Properties predicted by machine learning for known or invented materials (not calculations):

ML-r²SCAN+U predicts that MgLaNiO4 (P-1) has a Drude plasma energy (maximum over directions) of 1.75 eV.

ML-r2SCAN predicts that PtCuNi14 (Amm2) has a Drude plasma energy (maximum over directions) of 5.38 eV.

ML-r2SCAN gives TeFe6N4 (Cmcm) a modulus of the electron spin polarization P(EF) of 0.6 %.

ML-r²SCAN+rVV10, against HSE06's band edges predicts that the H_i defect in In2Cu2Te3S (C2) has a depth ΔE of the deepest defect level from the closer of Ec and Ev of 0.310 eV.

ML-r2SCAN predicts that the V_Cu (q = 0) defect in Al4Mg3CuBa2 (P-4m2) (Cu-rich) has an energy of formation with atoms fixed at their unrelaxed positions of 0.78 eV.

ML-r²SCAN+rVV10 gives BiGa2Sb (R-3m) a universal anisotropy index A^U of 1.19.

ML-r2SCAN predicts that YSiGePd4 (P2/c) has a figure of merit ρλ along the optimal transport axis of 13.5 ×10⁻¹⁶ Ω m².

ML-r2SCAN predicts that SnCrLiO4 (Imma) has an energy separation to the next valence band of the same spin of 0.008 eV.